crystal  functional  interface energy per unit area [J/m2]
IrSn on AlN(000-1)  ML-r²SCAN  2.15
Ca2In on β-Ga2O3(010)  ML-r²SCAN  -2.04
Si (111) contacted by VNi₃  ML-r²SCAN  -0.28
3C-SiC (110) contacted by HfPd₃  ML-r²SCAN  2.28
β-Ga₂O₃ (001) contacted by Ir₂Si  ML-r²SCAN  1.23
AlGaAs₂ (001) contacted by Zr₂Rh  ML-r²SCAN  -0.17
Co2Si on diamond(110)  ML-r²SCAN  4.17
AlN (0001̄) contacted by Mo₃Si  ML-r²SCAN  2.62
ZnTe (110) contacted by VGe₂  ML-r²SCAN  1.17
AlN (101̄0) contacted by Pt₃Ga  ML-r²SCAN  1.75
Si (001) contacted by AuPb₂  ML-r²SCAN  0.74
ZnS (001) contacted by HfPt₃  ML-r²SCAN  1.38
diamond (110) contacted by Hf₅Sn₃  ML-r²SCAN  3.13
WB on Si(111), with segregated Se  ML-r²SCAN  1.49
ZnSe (110) contacted by PtSn  ML-r²SCAN  1.07
CdTe (001) contacted by ReO₃  ML-r²SCAN  -0.23
GaN (0001̄) contacted by Fe₅Si₃  ML-r²SCAN  2.36
InP (001) contacted by CoAl  ML-r²SCAN  1.17
N-terminated diamond (001) contacted by Ti₅Si₃  ML-r²SCAN  1.85
Cu2As on Ge(110)  ML-r²SCAN  0.46
Ge (111) contacted by ScNiSi  ML-r²SCAN  0.44
Si (001) contacted by Co₂Si, with segregated Bi  ML-r²SCAN  0.91
AlGaN₂ (0001̄) contacted by Be₅Au  ML-r²SCAN  -0.80
AlSb (110) contacted by Pd₂B  ML-r²SCAN  -0.03
ZnO (0001) contacted by NiSi₂  ML-r²SCAN  -1.59
AlGaN₂ (0001̄) contacted by TaIr₃  ML-r²SCAN  2.31
β-Ga₂O₃ (100) contacted by YPt₂  ML-r²SCAN  -1.63
Pt3Si on β-Ga2O3(100)  ML-r²SCAN  1.33
HfSi2 on O-terminated diamond(001)  ML-r²SCAN  -4.25
AlGaAs₂ (110) contacted by ZrSi₂  ML-r²SCAN  0.65
Ge (110) contacted by La₂Ni₃  ML-r²SCAN  -1.61
GaN (101̄0) contacted by TaCr₂  ML-r²SCAN  1.55